Learned estimates of DFT results (not simulated directly).

ML-DFT-HSE06 predicts that the (001) facet of H5 Na3 Rh1 Sn2 [P21, No. 4] (from the bulk band edges) has an E_vac − E_VBM of 3.91 eV. ML-DFT-r2SCAN gives B4 Be3 Sc15 Ti1 Zr6 [C2, No. 5] an enthalpy of formation of -0.16 eV per atom. ML-DFT-HSE06 predicts that Ag1 Li2 P1 S4 [I-4, No. 82] has an estimated energy band gap of 3.47 eV. ML-r2SCAN+rVV10 gives Ge2WO7 [Ibam] an estimated energy band gap of 3.09 eV.